Estimates, from a fitted model

# ML-estimated band gap [eV]; ML-estimated shear modulus [GPa]; ML-estimated highest phonon frequency [cm⁻¹]; ML-estimated total thermal conductivity [W m⁻¹ K⁻¹]; ML-estimated atomic volume [Å³]
Cu₀.₅₅Ga₀.₈₅Ge₀.₁₅S₂, 2.3 31.4 399 2.7 19.76
Gd₂Li₂Na₂O₅, 5.2 54 619 1.8 12.58
TbS₃, 2.0 31.6 469 3.1 20.9
K3AgSn3Te8, 0.9 9.2 199 0.42 35.4
Mo₃CoFeO₈ [P6₃mc, no. 186], 1.1 59 793 4.4 10.97
Ag₆As₂IrS₁₀, 1.4 14.9 412 0.37 21.2
AgF₅Sr₂, 5.5 26.5 367 1.4 16.07
Zn₀.₃K₀.₇CoO₂, 1.6 34.6 667 4.1 13.54
Ca2PrTaO6, 4.4 73 763 2.0 13.64
Sn₃ZnCs₂Te₈, 1.2 9.0 220 0.48 38.9
AgSb₀.₉₉As₀.₀₁O₃, 2.4 64 763 4.4 13.35
Ta₃Sr₂LiO₁₀, 4.0 72 911 1.7 13.08
RbCd4In5Se12, 1.7 13.3 242 1.1 29.0
Mg₃Sc₀.₀₄Sb₁.₉₆Te₀.₀₄, 0.9 15.7 257 1.5 26.1
Al₀.₄₅In₀.₅₅P₀.₅₅₉Sb₀.₄₄₁, 1.4 31.6 402 5.0 26.4
Co0.85Fe0.15V2O6, 1.5 35.1 932 3.0 12.06
Y₂.₄Gd₀.₆AlO₆, 6.2 73 753 3.4 13.39
GaAs₀.₄Sb₀.₆, 0.72 38.9 257 11 25.9
RbCeSiS4 [P21/m], 2.9 15.5 576 1.1 26.1
MnSiAgSe₄, 2.2 16.3 432 0.72 23.9
Ag₃Tb₂RbSe₅, 1.7 22.3 204 0.62 25.7
Ba2ZnGe2Se6O, 2.4 17.6 595 0.8 27.7
SrCr₀.₀₂Se₀.₉₈O₃, 3.8 26.6 820 1.6 15.70
Ga₂Te₁.₉₈Se₁.₀₂, 1.3 19.2 267 1.8 29.0